Estimated by a model fitted to DFT

crystal  symmetry  case  functional  remark  result
indium(III) phosphide  -  complex of a Mo-for-In substitution and a C-for-In substitution (Mo_In–C_In)  ML-HSE06 hybrid DFT  shallow levels aren't counted  (2+/+) charge transition level above the VBM 0.93 eV
β-trisilicon tetranitride  -  complex of a S-for-N substitution and a Ge-for-Si substitution (S_N–Ge_Si)  surrogate HSE06 hybrid DFT  shallow levels aren't counted  (-/3-) charge transition level above the VBM 5.56 eV
o-hafnium dioxide  No. 29  complex of vanadium at an interstitial site and a W-for-Hf substitution  ML-predicted HSE06 hybrid DFT  shallow levels aren't counted  (3-/4-) charge transition level above the VBM 5.41 eV
gallium(III) nitride  -  complex of a W-for-Ga substitution and an Ag-for-Ga substitution (W_Ga–Ag_Ga)  surrogate HSE06 hybrid DFT  shallow levels aren't counted  (+/0) charge transition level above the VBM 1.87 eV
elemental silicon  -  complex of Cu at an interstitial site and Cu at an interstitial site (Cuᵢ–Cuᵢ)  ML-HSE06 hybrid DFT  shallow levels aren't counted  (2+/+) charge transition level above the VBM 0.55 eV
β-gallia  -  complex of C at an interstitial site and a Ga monovacancy (Cᵢ–V_Ga)  surrogate HSE06 hybrid DFT  shallow levels aren't counted  (2+/+) charge transition level above the VBM 1.32 eV
zincblende Si₀.₅Ge₀.₅  -  complex of an O-for-Si substitution and a B-for-Si substitution (O_Si–B_Si), ordered arrangement of the alloy atoms  ML-HSE06 hybrid DFT  shallow levels aren't counted  (0/-) charge transition level above the VBM 0.67 eV
zirconium orthosilicate  No. 141  complex of Ni at an interstitial site and an Ag-for-Si substitution (Niᵢ–Ag_Si)  ML-estimated HSE06 hybrid DFT  shallow levels aren't counted  (2-/3-) charge transition level above the VBM 4.88 eV